Compound & Space group & Case & Theory & Remark & Result \\
\hline
Ca$_4$ZrN$_4$ & P-1, triclinic & - & ML-r²SCAN & - & ε$_s$ 14.6 \\
BTa$_7$O$_{19}$ & P-6c2, hexagonal & - & ML-r²SCAN & without LO-TO splitting & highest-frequency Γ mode without LO–TO splitting 1231 cm^-1 \\
HfPt$_3$–ZnTe(001) interface & - & - & ML-r2SCAN with HSE06 band edges & this method failed a lab check & Schottky barrier Φ$_n$ 1.32 eV \\
CoCaB metallic glass (atomic ratio Co:Ca:B = 81:8:11) & - & - & ML-r²SCAN & a learned potential made the glass & volumetric mass density 7.38 g cm⁻³ \\
Zr2Si on 4H-SiC(0001) & - & - & ML-r²SCAN & - & specific interface energy γ$_i$ 1.65 J/m2 \\
P2$_1$/c As$_2$Se$_3$(010)/I-42m Cu$_2$CdGeTe$_4$(110) heterointerface & - & - & ML-r2SCAN+rVV10 with HSE06 band edges & - & valence band offset E$_v$(As$_2$Se$_3$) − E$_v$(Cu$_2$CdGeTe$_4$) -0.77 eV \\
interface between crystalline CaFe and a-Al$_2$O$_3$ & - & - & ML-r²SCAN & a learned potential made the glass & unrelaxed work of separation 2.93 J/m2 \\
Cu8GaAl2 & C2/m & (13-1) surface & ML-r²SCAN & - & WF 4.77 eV \\